| crystal | symmetry | theory | maximum g<sub>33</sub> over all directions [mV m/N] |
|---|---|---|---|
| monoclinic Pb<sub>2</sub>TiO(SeO<sub>3</sub>)<sub>2</sub>BrF | P2<sub>1</sub> | ML-r2SCAN meta-GGA | 74 |
| hexagonal La<sub>4</sub>NO<sub>3</sub>Cl<sub>3</sub> | P6<sub>3</sub>mc | ML-r2SCAN meta-GGA | 46 |
| monoclinic Si<sub>3</sub>Bi<sub>4</sub>W<sub>2</sub>O<sub>18</sub> | C2 | ML-r2SCAN meta-GGA | 32 |
| cubic Ba<sub>3</sub>Ca<sub>3</sub>Hg<sub>2</sub>S<sub>8</sub> | P-43m | ML-r2SCAN meta-GGA | 89 |
| tetragonal LiGa<sub>3</sub>As<sub>2</sub>Se<sub>2</sub> | P-4m2 | ML-r2SCAN meta-GGA | 18 |
| tetragonal MgAl<sub>2</sub>Te<sub>4</sub> | I-4 | ML-r2SCAN+rVV10 and r2SCAN | 34 |
| monoclinic AgCrTeN<sub>6</sub> | Cc | ML-r2SCAN and HSE06 | 92 |
| monoclinic AgInTeSe | Cc | ML-r2SCAN+rVV10 and r2SCAN | 51 |
| GaAl3Sb4 | P-43m | ML-r2SCAN meta-GGA | 14 |
| BaMg2WN4 | Pmn21 | ML-r2SCAN meta-GGA | 56 |
| tetragonal Mg<sub>2</sub>HgZnO<sub>4</sub> | I-42m | ML-r2SCAN meta-GGA | 98 |
| orthorhombic KNbO(AsO<sub>4</sub>) | P2<sub>1</sub>2<sub>1</sub>2<sub>1</sub> | ML-r2SCAN+U and HSE06 | 24 |
| Sr2Sm2NbTeNO5 | Cmc21 | ML-r2SCAN meta-GGA | 41 |
| hexagonal sodium peroxide | P-62m | ML-r2SCAN meta-GGA | 41 |
| LiZnTiF7 | R3 | ML-r2SCAN meta-GGA | 55 |
| tetragonal BaCuAsS<sub>4</sub> | I-4 | ML-r2SCAN+rVV10 and r2SCAN | 75 |